# Predictions of a model fitted to DFT for known or invented materials

When the (012) surface of Sc2TiCr9Ni3Pd9 (space group Pmma) is calculated with an ML model of the study of adsorption in HSE06+D4 (starting from r2SCAN's structures), the adsorption energy of CO by HSE06+D4 is -2.3 eV.

We ran an ML model of the study of adsorption in HSE06 (starting from r2SCAN's structures) on the (110) surface of NbPt2Si (space group Pnma) and found that its adsorption energy of H by HSE06 is -0.7 eV.